# Approximate values from a learned model for real and hypothetical materials

With ML-DD-RSH-CAM, we obtain for Sb_Mg in Mg₂AlZn₅Sb₈As₃ (space group C2/m) (remark: further charges may be stable) a (+/0) level relative to the valence band maximum of 0.72 eV.
With ML-DFT-HSE06, we obtain for Br on O's site in AuAsO4 (space group C2/c) (remark: further charges may be stable) a (+/0) level relative to the valence band maximum of 2.21 eV.